# ML estimates for possibly hypothetical materials

ML-HSE06+SOC run on In0.6875Al0.0625Ga0.25As/GaAs0.5Sb0.5 on Ge(110) (remark: this method failed a lab check) finished: valence-band edge of In₀.₆₈₇₅Al₀.₀₆₂₅Ga₀.₂₅As above that of GaAs₀.₅Sb₀.₅ = -0.4 eV
ML-HSE06+SOC run on In₀.₀₆₂₅Al₀.₉₃₇₅As₀.₃₁₂₅Sb₀.₆₈₇₅/In₀.₂₅Al₀.₃₇₅Ga₀.₃₇₅As heterojunction, (001) orientation, at the in-plane lattice constant of InP (remark: this method failed a lab check) finished: valence-band edge of In₀.₀₆₂₅Al₀.₉₃₇₅As₀.₃₁₂₅Sb₀.₆₈₇₅ above that of In₀.₂₅Al₀.₃₇₅Ga₀.₃₇₅As = 0.4 eV
ML-HSE06+SOC run on Zn₀.₁₂₅Mg₀.₈₇₅S₀.₇₅Te₀.₂₅/Ga₀.₇₅In₀.₂₅As heterojunction, (001) orientation, at the in-plane lattice constant of GaP (remark: this method failed a lab check) finished: valence-band edge of Zn₀.₁₂₅Mg₀.₈₇₅S₀.₇₅Te₀.₂₅ above that of In₀.₂₅Ga₀.₇₅As = -1.2 eV
ML-HSE06+SOC run on InSb₀.₁₂₅As₀.₈₇₅/AlSb₀.₈₇₅As₀.₁₂₅ heterojunction, (110) orientation, at the in-plane lattice constant of InAs (remark: this method failed a lab check) finished: valence-band edge of InAs₀.₈₇₅Sb₀.₁₂₅ above that of AlAs₀.₁₂₅Sb₀.₈₇₅ = 0.0 eV
ML-HSE06+SOC run on InP₀.₄₃₇₅As₀.₅₆₂₅/Ga₀.₁₈₇₅In₀.₈₁₂₅As heterojunction, (001) orientation, at the in-plane lattice constant of GaSb (remark: this method failed a lab check) finished: valence-band edge of InAs₀.₅₆₂₅P₀.₄₃₇₅ above that of In₀.₈₁₂₅Ga₀.₁₈₇₅As = -0.2 eV
ML-HSE06+SOC run on In0.9375Ga0.0625Sb/CdTe on CdTe(001) (remark: this method failed a lab check) finished: valence-band edge of In₀.₉₃₇₅Ga₀.₀₆₂₅Sb above that of CdTe = 0.7 eV
ML-HSE06+SOC run on In0.5625Ga0.4375P/MgS0.5Se0.5 on Zn0.8125Cd0.1875Se(001) (remark: this method failed a lab check) finished: valence-band edge of In₀.₅₆₂₅Ga₀.₄₃₇₅P above that of MgS₀.₅Se₀.₅ = 1.6 eV
ML-HSE06+SOC run on InAs/In₀.₆₂₅Al₀.₃₁₂₅Ga₀.₀₆₂₅As₀.₈₁₂₅Sb₀.₁₈₇₅ heterojunction, (001) orientation, at the in-plane lattice constant of GaSb (remark: this method failed a lab check) finished: valence-band edge of InAs above that of In₀.₆₂₅Al₀.₃₁₂₅Ga₀.₀₆₂₅As₀.₈₁₂₅Sb₀.₁₈₇₅ = -0.1 eV
ML-HSE06+SOC run on Ga₀.₅₆₂₅In₀.₄₃₇₅As/Al₀.₇₅In₀.₂₅As heterojunction, (001) orientation, at the in-plane lattice constant of In₀.₃₇₅Al₀.₆₂₅As (remark: this method failed a lab check) finished: valence-band edge of In₀.₄₃₇₅Ga₀.₅₆₂₅As above that of In₀.₂₅Al₀.₇₅As = 0.4 eV
ML-HSE06+SOC run on AlSb₀.₈₁₂₅As₀.₁₈₇₅/InSb₀.₂₅As₀.₇₅ heterojunction, (001) orientation, at the in-plane lattice constant of GaSb (remark: this method failed a lab check) finished: valence-band edge of AlAs₀.₁₈₇₅Sb₀.₈₁₂₅ above that of InAs₀.₇₅Sb₀.₂₅ = -0.2 eV
ML-HSE06+SOC run on GaP₀.₁₈₇₅As₀.₈₁₂₅/Al₀.₅₆₂₅Ga₀.₄₃₇₅As₀.₆₈₇₅P₀.₃₁₂₅ heterojunction, (001) orientation, at the in-plane lattice constant of GaAs (remark: this method failed a lab check) finished: valence-band edge of GaAs₀.₈₁₂₅P₀.₁₈₇₅ above that of Al₀.₅₆₂₅Ga₀.₄₃₇₅As₀.₆₈₇₅P₀.₃₁₂₅ = 0.4 eV
ML-HSE06+SOC run on In0.75Al0.25As/In0.625Al0.125Ga0.25As on GaSb(110) (remark: this method failed a lab check) finished: valence-band edge of In₀.₇₅Al₀.₂₅As above that of In₀.₆₂₅Al₀.₁₂₅Ga₀.₂₅As = -0.1 eV
ML-HSE06+SOC run on InAs/In₀.₂₅Al₀.₄₃₇₅Ga₀.₃₁₂₅Sb heterojunction, (001) orientation, at the in-plane lattice constant of In₀.₂₅Al₀.₇₅Sb (remark: this method failed a lab check) finished: valence-band edge of InAs above that of In₀.₂₅Al₀.₄₃₇₅Ga₀.₃₁₂₅Sb = -0.3 eV
ML-HSE06+SOC run on MgS0.25Te0.75/In0.5Al0.5As0.5625Sb0.4375 on MgS0.125Te0.875(001) (remark: this method failed a lab check) finished: valence-band edge of MgS₀.₂₅Te₀.₇₅ above that of In₀.₅Al₀.₅As₀.₅₆₂₅Sb₀.₄₃₇₅ = -1.1 eV
ML-HSE06+SOC run on Al0.5Ga0.5P/GaAs0.875Sb0.125 on GaAs(110) (remark: this method failed a lab check) finished: valence-band edge of Al₀.₅Ga₀.₅P above that of GaAs₀.₈₇₅Sb₀.₁₂₅ = -0.9 eV
ML-HSE06+SOC run on ZnTe/Hg₀.₁₂₅Zn₀.₄₃₇₅Cd₀.₀₆₂₅Mg₀.₃₇₅Se heterojunction, (001) orientation, at the in-plane lattice constant of In₀.₈₁₂₅Al₀.₁₈₇₅P (remark: this method failed a lab check) finished: valence-band edge of ZnTe above that of Hg₀.₁₂₅Zn₀.₄₃₇₅Cd₀.₀₆₂₅Mg₀.₃₇₅Se = 1.3 eV
ML-HSE06+SOC run on Si0.96875Sn0.03125/Si0.75Ge0.25 on Si(110) (remark: this method failed a lab check) finished: valence-band edge of Si₀.₉₆₈₇₅Sn₀.₀₃₁₂₅ above that of Si₀.₇₅Ge₀.₂₅ = -0.1 eV
ML-HSE06+SOC run on Cd₀.₈₇₅Zn₀.₁₂₅Se/ZnTe₀.₅Se₀.₅ heterojunction, (110) orientation, at the in-plane lattice constant of ZnSe₀.₅Te₀.₅ (remark: this method failed a lab check) finished: valence-band edge of Zn₀.₁₂₅Cd₀.₈₇₅Se above that of ZnSe₀.₅Te₀.₅ = -0.4 eV
ML-HSE06+SOC run on In0.375Al0.375Ga0.25As/InAs0.6875P0.3125 on InAs(001) (remark: this method failed a lab check) finished: valence-band edge of In₀.₃₇₅Al₀.₃₇₅Ga₀.₂₅As above that of InAs₀.₆₈₇₅P₀.₃₁₂₅ = 0.1 eV
ML-HSE06+SOC run on MgS/Cd₀.₆₈₇₅Mg₀.₃₁₂₅S₀.₁₈₇₅Se₀.₈₁₂₅ heterojunction, (001) orientation, at the in-plane lattice constant of InP (remark: this method failed a lab check) finished: valence-band edge of MgS above that of Cd₀.₆₈₇₅Mg₀.₃₁₂₅S₀.₁₈₇₅Se₀.₈₁₂₅ = -1.1 eV
ML-HSE06+SOC run on Al₀.₇₅In₀.₂₅Sb/Mg₀.₅₆₂₅Cd₀.₄₃₇₅Se heterojunction, (001) orientation, at the in-plane lattice constant of GaSb (remark: this method failed a lab check) finished: valence-band edge of In₀.₂₅Al₀.₇₅Sb above that of Cd₀.₄₃₇₅Mg₀.₅₆₂₅Se = 1.8 eV
ML-HSE06+SOC run on Al0.375Ga0.625As0.0625Sb0.9375/Zn0.875Mg0.125Te on Zn0.375Cd0.625Se(001) (remark: this method failed a lab check) finished: valence-band edge of Al₀.₃₇₅Ga₀.₆₂₅As₀.₀₆₂₅Sb₀.₉₃₇₅ above that of Zn₀.₈₇₅Mg₀.₁₂₅Te = 0.7 eV
ML-HSE06+SOC run on InP/In₀.₃₇₅Al₀.₂₅Ga₀.₃₇₅As₀.₂₅Sb₀.₇₅ heterojunction, (001) orientation, at the in-plane lattice constant of GaSb (remark: this method failed a lab check) finished: valence-band edge of InP above that of In₀.₃₇₅Al₀.₂₅Ga₀.₃₇₅As₀.₂₅Sb₀.₇₅ = -0.7 eV
ML-HSE06+SOC run on Hg0.5625Cd0.4375S0.375Te0.625/AlAs0.875Sb0.125 on In0.5625Al0.4375P(001) (remark: this method failed a lab check) finished: valence-band edge of Hg₀.₅₆₂₅Cd₀.₄₃₇₅S₀.₃₇₅Te₀.₆₂₅ above that of AlAs₀.₈₇₅Sb₀.₁₂₅ = 0.6 eV
ML-HSE06+SOC run on Zn0.3125Cd0.6875Se/In0.8125Al0.125Ga0.0625As0.75Sb0.25 on InP(001) (remark: this method failed a lab check) finished: valence-band edge of Zn₀.₃₁₂₅Cd₀.₆₈₇₅Se above that of In₀.₈₁₂₅Al₀.₁₂₅Ga₀.₀₆₂₅As₀.₇₅Sb₀.₂₅ = -1.2 eV
ML-HSE06+SOC run on MgTe₀.₅S₀.₅/In₀.₃₇₅Al₀.₆₂₅As₀.₇₅Sb₀.₂₅ heterojunction, (001) orientation, at the in-plane lattice constant of InAs (remark: this method failed a lab check) finished: valence-band edge of MgS₀.₅Te₀.₅ above that of In₀.₃₇₅Al₀.₆₂₅As₀.₇₅Sb₀.₂₅ = -1.1 eV
ML-HSE06+SOC run on Al₀.₅Ga₀.₅As₀.₈₇₅Sb₀.₁₂₅/Al₀.₆₈₇₅Ga₀.₃₁₂₅As₀.₆₈₇₅Sb₀.₃₁₂₅ heterojunction, (001) orientation, at the in-plane lattice constant of InP (remark: this method failed a lab check) finished: valence-band edge of Al₀.₅Ga₀.₅As₀.₈₇₅Sb₀.₁₂₅ above that of Al₀.₆₈₇₅Ga₀.₃₁₂₅As₀.₆₈₇₅Sb₀.₃₁₂₅ = 0.0 eV
ML-HSE06+SOC run on InP₀.₆₈₇₅As₀.₃₁₂₅/Ga₀.₈₁₂₅In₀.₁₈₇₅Sb heterojunction, (001) orientation, at the in-plane lattice constant of InP₀.₅₆₂₅Sb₀.₄₃₇₅ (remark: this method failed a lab check) finished: valence-band edge of InAs₀.₃₁₂₅P₀.₆₈₇₅ above that of In₀.₁₈₇₅Ga₀.₈₁₂₅Sb = -0.7 eV
ML-HSE06+SOC run on Al₀.₉₃₇₅In₀.₀₆₂₅N/In₀.₁₂₅Al₀.₇₅Ga₀.₁₂₅N heterojunction, (101̄0) orientation, at the in-plane lattice constant of ZnO (remark: this method failed a lab check) finished: valence-band edge of In₀.₀₆₂₅Al₀.₉₃₇₅N above that of In₀.₁₂₅Al₀.₇₅Ga₀.₁₂₅N = -0.2 eV
ML-HSE06+SOC run on In₀.₉₃₇₅Al₀.₀₆₂₅As₀.₈₇₅Sb₀.₁₂₅/CdTe₀.₆₈₇₅S₀.₃₁₂₅ heterojunction, (001) orientation, at the in-plane lattice constant of InP (remark: this method failed a lab check) finished: valence-band edge of In₀.₉₃₇₅Al₀.₀₆₂₅As₀.₈₇₅Sb₀.₁₂₅ above that of CdS₀.₃₁₂₅Te₀.₆₈₇₅ = 0.3 eV
ML-HSE06+SOC run on In₀.₆₈₇₅Al₀.₃₁₂₅As₀.₂₅Sb₀.₇₅/In₀.₅₆₂₅Al₀.₄₃₇₅As₀.₇₅Sb₀.₂₅ heterojunction, (001) orientation, at the in-plane lattice constant of InP (remark: this method failed a lab check) finished: valence-band edge of In₀.₆₈₇₅Al₀.₃₁₂₅As₀.₂₅Sb₀.₇₅ above that of In₀.₅₆₂₅Al₀.₄₃₇₅As₀.₇₅Sb₀.₂₅ = 0.6 eV
ML-HSE06+SOC run on GaSb/Al₀.₇₅Ga₀.₂₅As₀.₂₅Sb₀.₇₅ heterojunction, (001) orientation, at the in-plane lattice constant of InAs (remark: this method failed a lab check) finished: valence-band edge of GaSb above that of Al₀.₇₅Ga₀.₂₅As₀.₂₅Sb₀.₇₅ = 0.4 eV